Machine-learning estimates (not simulated directly).

ML-HSE06 predicts that Y4N2Te3 (Pnma) has an estimated energy gap of 1.73 eV.
ML-HSE06 gives Sc3C (C2/m) an estimated energy gap of 0.00 eV.
ML-HSE06 gives CsNb2In3FeSb2Os (P-4m2) an estimated energy gap of 0.00 eV.
ML-HSE06 predicts that Zr2SiO6 (C2) has an estimated energy gap of 5.71 eV.
ML-HSE06 predicts that MgNi4H4 (I4/m) has an estimated energy gap of 0.00 eV.
ML-PBE0 predicts that ordered K0.4375Rb0.5Na0.0625TaO3 (P21) has an estimated energy gap of 5.14 eV.
ML-HSE06 gives K2LaSb4O12Cl (R-3) an estimated energy gap of 4.03 eV.
ML-GW (G0W0@HSE06) predicts that K2La2ZrO6 (Cmcm) has an estimated energy gap of 6.20 eV.
ML-HSE06 gives Li2LaPuF8 (I-4) an estimated energy gap of 3.66 eV.
ML-HSE06 gives Ca2BeAsP (C2/m) an estimated energy gap of 1.23 eV.
ML-HSE06 gives KSrGdFe8O12 (Cmcm) an estimated energy gap of 1.95 eV.
ML-DD-RSH-CAM with spin-orbit coupling gives ZnMg2Te3 (Cc) an estimated energy gap of 3.22 eV.
ML-HSE06 gives Hg3O2Cl2 (P3c1) an estimated energy gap of 1.28 eV.
ML-HSE06 predicts that Ir2NbGa (P4/mmm) has an estimated energy gap of 0.00 eV.
ML-HSE06 gives RbNa2CeF8 (I-4m2) an estimated energy gap of 1.51 eV.
ML-HSE06 gives Na2PbS8O26 (P21/c) an estimated energy gap of 6.47 eV.
ML-HSE06 gives Ca6PdO8 (Fm-3m) an estimated energy gap of 3.23 eV.
ML-HSE06 gives ordered Hf0.5Ti0.5O2 (P1) an estimated energy gap of 4.61 eV.
ML-HSE06 predicts that ordered Ba0.5Sr0.5ZnSn (P-3m1) has an estimated energy gap of 0.00 eV.
ML-HSE06 predicts that Cd3Ru2O9 (P-1) has an estimated energy gap of 1.71 eV.
ML-HSE06 predicts that Pr2W3O12 (Cc) (remark: 4f levels left out) has an estimated energy gap of 5.20 eV.
ML-HSE06 gives Gd4V2AsO10 (P31c) an estimated energy gap of 1.66 eV.
ML-HSE06 predicts that Ca2HfSnN4 (R-3m) has an estimated energy gap of 2.45 eV.
ML-GW (G0W0@r²SCAN) gives AgCd2InS4 (Cm) an estimated energy gap of 1.27 eV.